Machine-learning estimates (not calculations):

| Formula | Symmetry | System | Theory | Remark | Result |
|---|---|---|---|---|---|
| Fe(110) on Al-ended Ti2AlN(0001) (211 MAX structure) | - | - | ML-r²SCAN+rVV10 | this method failed a lab check | ideal work of separation 3.97 J m⁻² |
| MnSi(100) surface | P213, no. 198 | - | ML-DFT-PBEsol | - | WF 4.45 eV |
| film of hexagonal Hf2S (10-12) on tetragonal PdSe (100) | - | - | ML-r²SCAN+rVV10 with HSE06 band edges | this method failed a lab check | n-type SBH 0.17 eV |
| Ti4Al2O11 | P-1, no. 2 | V_{Ti}⁰ center, under titanium-rich conditions | ML-r²SCAN+rVV10 | - | formation enthalpy 13.47 eV |
| a-Al2O3–SiO2–SrO (41.8 mol% Al2O3, 44 mol% SiO2, 14.2 mol% SrO) | - | - | ML-r²SCAN+rVV10 | a learned potential made the glass | Young's modulus 98 GPa |
| HfBa2O4 | I4/mmm, no. 139 | O_{i} center, at the chemical potential limit most favorable to the defect | ML-r²SCAN with HSE06 band edges | further charges may be stable | E_form (EF at midgap) 1.30 eV |
| KRbBaAs2O7 | I4/mmm | - | ML-DFT-r2SCAN | - | hole effective mass mh* 4.5 m_e |
| Pr2SnTe4 | P1, no. 1 | - | ML-DFT-HSE06 | - | ΔEf -1.31 eV atom⁻¹ |
| Sr4Y4IrPt3O24 | P21/c | - | ML-DFT-r2SCAN | - | bulk elastic modulus 113 GPa |
| SiSn (Sn fraction 0.125)/In0.1875Al0.8125As0.375Sb0.625 heterojunction, pseudomorphic on InP(110) | - | - | ML-HSE06+SOC | this method failed a lab check | conduction band offset Ec(In0.1875Al0.8125As0.375Sb0.625) − Ec(Si0.875Sn0.125) 0.67 eV |
| NaSb(C2O4)(SO3)·3H2O(001) surface | P-1, no. 2 | from the bulk band edges | ML-r²SCAN+rVV10 | - | valence band maximum below the vacuum level 6.78 eV |
| OsO2 on top of ZnTe (001) | - | - | ML-DFT-r2SCAN | - | interface energy -0.60 J m⁻² |
| PtTe on top of AlN (0001) | - | - | ML-r²SCAN with HSE06 band edges | this method failed a lab check | n-type SBH 2.22 eV |
| Cs10YScO8 | P-3 | - | ML-r²SCAN+rVV10 | - | estimated energy gap 1.88 eV |
| cubic LaPd3 (111) on top of tetragonal AgYTe2 (001) | - | - | ML-r²SCAN+rVV10 | this method failed a lab check | ideal work of separation 1.39 J m⁻² |
| AgCuMn12HfLa6 | P-6m2, no. 187 | - | ML-DFT-r2SCAN | - | bulk elastic modulus 50.8 GPa |
| Sc3RhInAl2Ge2 | Amm2 | - | ML-DFT-r2SCAN | - | shear modulus μ 72 GPa |
| a-SnO2–GeO2–ZnO–Ga2O3 (55.2 mol% SnO2, 22.9 mol% GeO2, 17.7 mol% ZnO, 4.2 mol% Ga2O3) | - | - | ML-DFT-r2SCAN | a learned potential made the glass | static dielectric constant 13.1 |
| Hg2Co3ZnGe3P9 | P1, no. 1 | P_{Ge} center, at the chemical potential limit most favorable to the defect | ML-r²SCAN with HSE06 band edges | further charges may be stable | E_form (EF at midgap) 0.56 eV |
| MgIn on top of c-BN (110) | - | - | ML-r²SCAN with HSE06 band edges | this method failed a lab check | n-type SBH 2.27 eV |
| CoZn13 on top of Si (100), with N segregated at the interface | - | - | ML-r²SCAN with HSE06 band edges | this method failed a lab check | n-type SBH 0.54 eV |
| Pa2CsO5F | I-4m2, no. 119 | - | ML-DFT-HSE06 | - | estimated energy gap 4.91 eV |
| Sn6CoO8 | Fm-3m, no. 225 | - | ML-DFT-r2SCAN | - | bulk elastic modulus 68 GPa |
| Ga3Ir2Ru2Hf | P-4m2, no. 115 | - | ML-r²SCAN+rVV10 | - | shear modulus μ 109 GPa |
| Au (110)–ML SnSe2 interface | - | - | ML-r²SCAN+rVV10 | - | rigid work of separation 0.99 J m⁻² |
| Cd (0001) on top of ZnTiO3 (10−14) | - | - | ML-r²SCAN+rVV10 with HSE06 band edges | - | n-type SBH 0.87 eV |
| TlScMg2Na2Se6 | Cc, no. 9 | temperature: 300 | ML-r²SCAN+rVV10 | - | lattice contribution to the thermal conductivity at 300 K (directional average, single isotope per element, r2SCAN + BTE) 1.02 W m⁻¹ K⁻¹ |
| Mg2ScSi2 | P4/mbm, no. 127 | - | ML-DFT-r2SCAN | - | bulk elastic modulus 76 GPa |
| a-Se69Ge17Si9Ga5 | - | - | an ML model of a learned potential | - | ρ 3.75 g/cm3 |
| Sb (0001)–ML PtS2 interface | - | - | ML-r²SCAN+rVV10 | - | rigid work of separation 0.26 J m⁻² |
| SnIn2MgO6 | R3, no. 146 | T/K = 300 | ML-DFT-r2SCAN | - | lattice thermal conductivity κ_pure of isotopically pure material 11.1 W m⁻¹ K⁻¹ |
| Te2Se | P63mc | I on Se's site | ML-r²SCAN+rVV10 with HSE06 band edges | further charges may be stable | (+1/0) donor level above the valence band 0.81 eV |